Properties predicted by machine learning (not first-principles results).

Compound	Functional	Remark	Schottky barrier height for electrons [eV]
ZrNi deposited on 4H-SiC(0001)	ML-r2SCAN with HSE06 band edges	this method failed a lab check	1.12
PtSi deposited on diamond(110)	ML-r2SCAN with HSE06 band edges	this method failed a lab check	4.41
VB deposited on ZnO(0001)	ML-r2SCAN with HSE06 band edges	this method failed a lab check	-0.68
NbCrN deposited on GaN(0001)	ML-r2SCAN with HSE06 band edges	this method failed a lab check	0.71
Ga deposited on SiGe(100)	ML-r2SCAN with HSE06 band edges	this method failed a lab check	0.81
Y2Au deposited on AlGaAs2(001)	ML-r2SCAN with HSE06 band edges	this method failed a lab check	0.44
La3Se4 deposited on GaAs(110)	ML-r2SCAN with HSE06 band edges	this method failed a lab check	0.52
ZrSi2 deposited on AlGaN2(10-10)	ML-r2SCAN with HSE06 band edges	this method failed a lab check	1.49
Mo deposited on AlGaN2(10-10)	ML-r2SCAN with HSE06 band edges	this method failed a lab check	1.79
Mo2B deposited on 4H-SiC(000-1)	ML-r2SCAN with HSE06 band edges	this method failed a lab check	1.44
VPd3 deposited on Ge(110)	ML-r2SCAN with HSE06 band edges	this method failed a lab check	0.63
NbZn3 deposited on β-Ga2O3(100)	ML-r2SCAN with HSE06 band edges	this method failed a lab check	0.48